These notes report only estimates from a machine-learned model of what the named methods would give, not calculations or measurements. Some random noise has been added.

Evaluating the defect-pair binding energy for the first-neighbour pair formed by the B-on-Si substitution and B substituting for Si in SiGe (F-43m) (remark: all defects neutral) with ML-predicted HSE06 gives -0.2 eV.
For the H interstitial immediately neighbouring an interstitial Zn atom in SiGe (F-43m) (remark: all defects neutral), ML-predicted HSE06 gives the pairwise binding energy as 1.68 eV.
The binding energy of the added interstitial that ML-predicted HSE06 assigns to a single Co interstitial added to a single BiV defect in Si (Fd-3m) (remark: all defects neutral) is 3.1 eV.
Note on Br occupying one Si site and Sr occupying one Ge site on neighbouring sites in SiGe, ordered as zinc blende (the real alloy is random): pair binding strength (energy by which the neutral pair lies below its separate neutral constituents) with ML-predicted HSE06 is 3.2 eV.
The ML-predicted HSE06 data give the binding energy (drop in energy from two distant neutral defects to one neutral pair) for germanium with C at an interstitial site sitting right next to a substitutional Mg atom as about 2.00 eV.
